Machine-learning estimates, not calculations

At the ML-estimated r²SCAN+rVV10 level, Pm-3m SrMg(111) on R-3m CuInO2(01-12) (remark: this method failed a lab check: work of separation) shows a separation work of 1.6 J/m2.